These calculated values have been blurred a little, so none is exact.

For a film of P4/nmm ThOS (001) on P6$_{3}$/mmc WSe$_{2}$ (0001), approximate r2SCAN+rVV10 with HSE06 band edges gives the VBM of ThOS relative to WSe$_{2}$ as -1.52 eV.
Based on approximate DFT-r2SCAN, the trap level E$_{t}$ − E$_{v}$ (0/−) for the N$_\text{P}$-H$_\text{i}$ complex in zinc-blende InP (F$\bar{4}$3m, cubic) (remark: at or just beyond a band edge in HSE06) is estimated at 0.72 eV.
Within approximate r2SCAN with HSE06 band edges, the Φ$_{Bp}$ for a film of Re$_{3}$Ru on amorphous SiO$_{2}$ (remark: a learned potential made the glass; doubtful) comes to about 5.03 eV.
This section concerns wide sample 6 of an amorphous Ti$_{0.50}$(Si,Ge)0.50 contact to Si$_{0.5}$Ge$_{0.5}$ with S-for-Si substitution at film site 1 (coordination: 3 Ge, 1 Si), whose change in n-type Schottky barrier height in approximate r2SCAN (VASP, unrelaxed, cutoff ev: 500, datasets: semicore) is -0.4 eV.
Q: What is the approximate DFT-HSE06 metastable trap depth E$_{c}$ − E$_{t}$ (3+/2+) for the As$_\text{N}$-Mg$_\text{Ga}$ complex in wurtzite GaN (remark: As_N–Mg_Ga(+3) has rearranged away from the named sites; As_N–Mg_Ga can rearrange into a lower defect)? A: about 2.30 eV.
Using approximate DFT-r2SCAN, we find that the energy of segregation from the silicon interior to the interface for the Ge/Si(001) heterojunction with Se on an interfacial Ge or Si site (0.84 x 10^14 cm^-2) is 0.03 eV.
The table lists the approximate DFT-HSE06 E(impurity in Ge) − E(impurity in Si) for the Ge/Si(110) heterojunction with Sn on an interfacial Ge or Si site (1.59 x 10^14 cm^-2) as about 0.06 eV.
Density functional theory with approximate DFT-r2SCAN puts the metastable trap level E$_{t}$ − E$_{v}$ (+/0) for Ge on La's site next to Hf on La's site in hexagonal La2O3 (P-3m1) (remark: the host may rearrange around Ge_La–Hf_La(0)) at about 1.81 eV.
Property: trap depth E$_{c}$ − E$_{t}$ (+/−); system: the P$_\text{C}$-Si$_\text{C}$ complex in cubic C (Fd$\bar{3}$m, cubic); approximate DFT-HSE06 value: 0.83 eV.
The approximate DFT-r2SCAN functional places the unrelaxed W$_{ad}$ for a film of Co$_{3}$Ca on amorphous ZrO$_{2}$ (remark: a learned potential made the glass) at 2.60 J/m².
Based on approximate DFT-r2SCAN, the binding energy for Nb$_\text{Hf}$[0] + H$_\text{i}$[−] -> (Nb$_\text{Hf}$–H$_\text{i}$)[−] (energy released on pairing) for the Nb$_\text{Hf}$-H$_\text{i}$ complex in monoclinic HfO$_{2}$ is estimated at about 0.31 eV.
The approximate DFT-HSE06 result for the binding energy for Fermi level at the valence band maximum (energy released on pairing) of Cl on O's site next to Cu on Zn's site in wurtzite ZnO (P63mc) is 0.3 eV.
Approximate DFT-r2SCAN | the B-for-Al or B-for-Ga substitution at the heterointerface of Al$_{0.25}$Ga$_{0.75}$N on (0001)-oriented GaN (0.71 x 10^14 cm^-2) | bulk-to-interface segregation energy ΔE$_{seg}$ (GaN bulk reference) | 0.0 eV
Here the bulk-to-interface segregation energy ΔE$_{seg}$ (Si$_{0.5}$Ge$_{0.5}$ bulk reference) for substitutional S on Ge or Si sites at the Si$_{0.5}$Ge$_{0.5}$/Si(111) interface (0.65 x 10^14 cm^-2) (remark: the alloy is an ordered stand-in) is given by approximate DFT-r2SCAN as about 0.0 eV.
